Approximate values from a learned model for known or invented materials:

crystal & functional & interface dipole potential [eV] \\
\hline
KMgH$_3$(110)/HfS$_3$(001) & ML-r2SCAN+rVV10 & -0.16 \\
Bi$_2$TeO$_5$(100)/NaTlO$_2$(10$\bar{1}$4) & ML-r2SCAN+rVV10 & 0.38 \\
Ir$_3$Si(001)/Si(100) & ML-r2SCAN+rVV10 & 0.46 \\
Fm-3m KCl(100) on F-43m GaN(110), fit 2 & ML-r2SCAN+rVV10 & -1.69 \\